ML-r2SCAN+rVV10 predicts that the Hf-terminated orthorhombic perovskite-type SrHfO₃(101)–TiN(001) interface (remark: this method failed a lab check) has a W_sep of 2.29 J m⁻². ML-r2SCAN+rVV10 predicts that the zircon-type HfSiO₄(100)–Sr(111) interface (remark: this method failed a lab check) has a W_sep of 0.98 J m⁻². ML-r2SCAN+rVV10 predicts that the MnP-type NiSi(111)–Fe(110) interface (remark: this method failed a lab check) has a W_sep of 3.98 J m⁻². ML-r2SCAN+rVV10 gives the rock salt-type ScN(001)–Cu₃Au(111) interface (remark: this method failed a lab check) a W_sep of 1.48 J m⁻². ML-r2SCAN+rVV10 gives the rhombohedral perovskite-type LaAlO₃(101̄0)–CuAu(101) interface (remark: this method failed a lab check) a W_sep of 0.86 J m⁻². ML-r2SCAN+rVV10 gives the lithium metasilicate-type Li₂SiO₃(100)–CuPd(110) interface (remark: this method failed a lab check) a W_sep of 0.63 J m⁻². ML-r2SCAN+rVV10 predicts that the molybdenum disilicide-type MoSi₂(110)–Cu(111) interface (remark: this method failed a lab check) has a W_sep of 3.32 J m⁻². ML-r2SCAN+rVV10 predicts that the C-terminated tungsten carbide-type MoC(0001)–Ni(001) interface (remark: this method failed a lab check) has a W_sep of 6.29 J m⁻². ML-r2SCAN+rVV10 predicts that the monoclinic tungsten trioxide-type WO₃(001)–Ta(110) interface (remark: this method failed a lab check) has a W_sep of 2.81 J m⁻². ML-r2SCAN+rVV10 predicts that NiAl(110) on Ti-ended Ti2SnC(0001) (211 MAX structure) (remark: this method failed a lab check) has a W_sep of 4.16 J m⁻². ML-r2SCAN+rVV10 predicts that the Ta-terminated TaN(0001) (ε-TaN type)–Pt(111) interface (remark: this method failed a lab check) has a W_sep of 6.32 J m⁻². ML-r2SCAN+rVV10 gives the spinel-type MgGa₂O₄(001)–Pt(111) interface (remark: this method failed a lab check) a W_sep of 1.03 J m⁻².